bilayer As2S3 (group 2) was studied in ML-r2SCAN+rVV10 (remark: this method failed a lab check), where its work of separation equals 0.261 J/m². Al5Fe3Pd10 (P63mc) was studied in ML-r²SCAN, where its shear modulus equals 50 GPa. RbAgIn2Te4 (C2/c) (temperature: 300) was studied in ML-r²SCAN, where its mean lattice thermal conductivity with one isotope of each element at 300 K by the Boltzmann equation in r2SCAN equals 0.313 W/(m K). Within ML-r²SCAN, Sr3CaSnP4O13 (P21/c, No. 14) (temperature: 300 K) is found to have an isotopically pure lattice thermal conductivity of 1.17 W/(m K). Within ML-HSE06, amorphous Al–Ga–La–O (21.2 at.% Al, 13.2 at.% Ga, 5.6 at.% La and 60 at.% O) (remark: a learned potential made the glass) is found to have an estimated gap with tail states of 4.92 eV. Within ML-r²SCAN, La2Ca6Cu (P-31m, No. 162) is found to have a shear modulus of 10.6 GPa. As2S3 (arsenic trisulfide) (P63, No. 173) was studied in ML-r2SCAN+D4, where its bulk modulus equals 14.5 GPa. amorphous BN (atomic ratio B:N = 6:94, 3.021 g/cm3) was studied in ML-r2SCAN+rVV10 (remark: a learned potential made the glass), where its formation energy equals 0.11 eV/atom. Mo5V (Cmmm, No. 65) was studied in ML-r²SCAN, where its shear modulus equals 114 GPa. Zn3Ga2GeTe4S4 (P-4, No. 81) was studied in ML-r2SCAN+rVV10, where its bulk modulus equals 44.1 GPa. Within ML-r2SCAN+U and HSE06, LiFeGa4O8 (P2/m, No. 10) is found to have an electronic permittivity of 3.83. Within ML-r²SCAN, La4N3O (R-3m, No. 166) is found to have a bulk modulus of 126 GPa. Within ML-r²SCAN, CaAl2O4 (monocalcium aluminate) (Fdd2, No. 43) is found to have a hole mass of 7.0 m_e. TiNb3C3 (I4132, No. 214) was studied in ML-PBEsol, where its estimated band gap equals 0.00 eV. Within an ML model of a dielectric-dependent hybrid + spin-orbit coupling, the β-Al1.5In0.25Ga0.25O3/β-Al1.25In0.25Ga0.5O3 interface, coherently strained to (010)-oriented β-Al0.75Ga1.25O3 (remark: this method failed a lab check) is found to have a hole barrier from the first layer into the second of -0.06 eV. Within ML-r2SCAN+rVV10 with HSE06 band edges, a hexagonal Nb4AlC3(0001)/trigonal BaMg2Bi2(0001) stack (remark: this method failed a lab check) is found to have an electron barrier of 0.05 eV. Within ML-r²SCAN, the (010) surface of Li2NiAl4 (Cmcm) is found to have a surface energy of 0.95 J/m2. Within ML-r2SCAN+rVV10, bilayer Al2Si4O11 (remark: this method failed a lab check) is found to have a work of separation of 0.239 J/m². Within ML-HSE06, S on As's site in CaGa2As2 (R-3m) (remark: further charges may be stable) is found to have a transition level above valence band (0/-1) of 0.34 eV. amorphous Al–Ge–O (21.4 at.% Al, 15.5 at.% Ge and 63.1 at.% O) was studied in ML-r2SCAN with HSE06's shift (remark: a learned potential made the glass; this method failed a lab check), where its estimated Tauc gap equals 4.58 eV. Li3TaTe4 (P-43m) was studied in ML-r2SCAN+rVV10, where its shear modulus equals 4.30 GPa. BaCoF (Pnma) was studied in ML-r2SCAN+rVV10, where its estimated band gap equals 0.05 eV. Within ML-r2SCAN+rVV10, BiNiO2F (Cc, No. 9) is found to have a hole mass of 3.8 m_e. V_{O} (q = 0) in C14H18MgO (I4/mmm, No. 139) (O-rich) was studied in ML-r²SCAN, where its formation energy equals 4.20 eV.